The following values are all machine-learning estimates of the named functional's results, rather than calculations or measurements. Some random noise has been added.

For a pair of adjacent defects in SiGe, ordered as zinc blende (the real alloy is random) comprising Sb on the Si sublattice and Au occupying one Si site, ML-HSE06 gives the pair binding energy (energy of the isolated neutral defects minus that of the neutral pair) as 1.2 eV.
For a single Pd interstitial captured by the V_Si defect in SiGe, ordered as zinc blende (the real alloy is random) (remark: all defects neutral), the ML-HSE06 pairwise binding energy is 3.3 eV.
For Ni at an interstitial site and interstitial Ag side by side in Si, we find the ML-HSE06 binding energy (cost of moving the two defects far apart, all species neutral) to be 0.5 eV.
Note on the complex formed when an interstitial S atom joins the dopant-decorated vacancy As3V in silicon: incremental binding energy (separate cluster and interstitial minus the combined complex, all neutral) with ML-HSE06 is 2.01 eV.
Modelling the B-on-Ge substitution directly beside substitutional Ni in germanium with ML-HSE06, one finds that the neutral binding energy (referenced to the two isolated neutral defects, positive if pairing is favoured) is -0.5 eV.
The complex binding energy (sum of the two neutral formation energies minus that of the neutral pair) obtained with ML-HSE06 for SiGe, ordered as zinc blende (the real alloy is random) containing substitutional Co on the Si site and an interstitial Cr atom as nearest neighbours is about 2.2 eV.
According to ML-HSE06, the association energy (energy released on pairing, with all species neutral) for an extra Al atom between lattice sites paired with the O interstitial at nearest-neighbour distance in Ge (Fd-3m) equals 1.3 eV.
With the ML-HSE06 functional, the overall binding energy for the AsGa3V cluster in germanium (remark: all defects neutral) works out to 3.34 eV.
Entry for a single Cd atom replacing Si paired with the H_Ge substitutional defect at nearest-neighbour distance in SiGe (remark: all defects neutral): ML-HSE06 defect-pair binding energy = 2.3 eV.
Using ML-HSE06, we find that the trapping energy (energy released when the neutral cluster binds one more neutral interstitial) for a vacancy with four In on neighbouring lattice sites in silicon with Pd at an interstitial site attached is 1.6 eV.
With exchange and correlation described by ML-HSE06, the overall cluster binding energy (all species neutral, positive when more stable than the fully separated parts) for the Sb2Mg2V cluster in Si (Fd-3m) is 7.7 eV.
The total binding energy (fully separated minus clustered, neutral charge states throughout) for a cluster of one S and three Te substituted next to a vacancy in silicon, according to ML-HSE06, is 11.15 eV.
The total vacancy-dopant binding energy for the InAl3V cluster in germanium (remark: all defects neutral), according to ML-HSE06, is about 2.73 eV.
Going by ML-HSE06, the incremental binding energy (separate cluster and interstitial minus the combined complex, all neutral) for the defect in silicon made by adding the Fe interstitial to a vacancy decorated with three B on adjacent substitutional sites should be 3.13 eV.
